Learned estimates of DFT results (not simulated directly)

- Zn$_{4}$RuAu$_{5}$ in P4/mmm, no. 123: ML-r²SCAN imaginary part of the dielectric constant due to interband transitions at 0.5 eV 98